Estimates, from a fitted model

# ML-estimated refractive index
Cl5K2Rb3, 1.49
K2Cd3TeI6Cl6, 2.02
SrBr2(H2Se)6 (P321), 1.91
MnSe0.1Te5.9O13, 2.18
Dy3S4O12F, 1.69
Nb0.37Ta0.63BO4, 2.22
calcium yttrium fluoride Ca0.9Y0.1F2.24 (Fm-3m), 1.44
Zn2CO4, 1.73
Rb3Lu(VO4)2, 1.78
lithium potassium molybdate, 1.65
Li2Ba2S3O12, 1.60
Ce2MnNb2P2S6, 3.12
Pb0.4432Ba0.1477Cd0.277Sr0.132F2, 1.66
Sm3LuB3BrO10, 1.88
Sr6Os2SN6, 2.44
lanthanum hafnium nickel oxide La2HfNiO6, 2.13
potassium silver bromide K2AgBr3, 1.72
nickel barium tin oxide Ni1.1Ba0.9SnO4, 2.01
BaCaTa4GeO14, 2.08
KY2HSe2O6, 1.83
Zn3Fe2Ge3O12, 2.03
SrPNO2, 1.77
KNaScNbO5, 1.85
FeLiO4Si, 1.87